Neural-network predictions (not simulated directly).

Formula & Theory & Remark & Result \\
\hline
β-(Al$_x$Ga$_{1-x}$)$_2$O$_3$ (x = 0.75)–β-AlIn$_x$Ga$_{1-x}$O$_3$ (x = 0.5) heterointerface, strained to β-Al$_{0.25}$In$_{0.25}$Ga$_{1.5}$O$_3$ (010) & an ML model of a dielectric-dependent hybrid with spin–orbit coupling & this method failed a lab check & VBM of β-Al$_{1.5}$Ga$_{0.5}$O$_3$ relative to β-AlIn$_{0.5}$Ga$_{0.5}$O$_3$ -0.07 eV \\
β-AlGaO$_3$–β-(In$_x$Ga$_{1-x}$)$_2$O$_3$ (x = 0.25) heterointerface, strained to β-Ga$_2$O$_3$ (010) & an ML model of a dielectric-dependent hybrid with spin–orbit coupling & this method failed a lab check & VBM of β-AlGaO$_3$ relative to β-In$_{0.5}$Ga$_{1.5}$O$_3$ -0.05 eV \\
β-(In$_x$Ga$_{1-x}$)$_2$O$_3$ (x = 0.25)–β-(Al$_x$Ga$_{1-x}$)$_2$O$_3$ (x = 0.625) heterointerface, strained to β-Al$_{0.75}$In$_{0.5}$Ga$_{0.75}$O$_3$ ($\bar{2}$01) & an ML model of a dielectric-dependent hybrid with spin–orbit coupling & this method failed a lab check & VBM of β-In$_{0.5}$Ga$_{1.5}$O$_3$ relative to β-Al$_{1.25}$Ga$_{0.75}$O$_3$ 0.46 eV \\
SrTiO$_3$–Sr$_x$Ca$_{1-x}$ZrO$_3$ (x = 0.5) heterointerface, strained to SrTiO$_3$ (001) & an ML model of a dielectric-dependent hybrid with spin–orbit coupling & this method failed a lab check & VBM of SrTiO$_3$ relative to Sr$_{0.5}$Ca$_{0.5}$ZrO$_3$ 0.77 eV \\
Sr0.5Pb0.5Zr0.75Sn0.25O3/NaSbO3 on Sr0.5Pb0.5SnO3(001) & an ML model of a dielectric-dependent hybrid with spin–orbit coupling & this method failed a lab check & VBM of Sr$_{0.5}$Pb$_{0.5}$Zr$_{0.75}$Sn$_{0.25}$O$_3$ relative to NaSbO$_3$ 1.23 eV \\
Ca0.5Pb0.5SnO3/LaScO3 on BaTi0.5Ge0.5O3(001) & an ML model of a dielectric-dependent hybrid with spin–orbit coupling & this method failed a lab check & VBM of Ca$_{0.5}$Pb$_{0.5}$SnO$_3$ relative to LaScO$_3$ 0.71 eV \\
β-Al$_{0.25}$In$_{0.5}$Ga$_{1.25}$O$_3$–β-(Al$_x$Ga$_{1-x}$)$_2$O$_3$ (x = 0.125) heterointerface, strained to β-Ga$_2$O$_3$ (001) & an ML model of a dielectric-dependent hybrid with spin–orbit coupling & this method failed a lab check & VBM of β-Al$_{0.25}$In$_{0.5}$Ga$_{1.25}$O$_3$ relative to β-Al$_{0.25}$Ga$_{1.75}$O$_3$ 0.18 eV \\
LaLuO$_3$–Ba$_x$Sr$_{1-x}$ZrO$_3$ (x = 0.5) heterointerface, strained to La$_{0.5}$Y$_{0.5}$ScO$_3$ (001) & an ML model of a dielectric-dependent hybrid with spin–orbit coupling & this method failed a lab check & VBM of LaLuO$_3$ relative to Ba$_{0.5}$Sr$_{0.5}$ZrO$_3$ 0.89 eV \\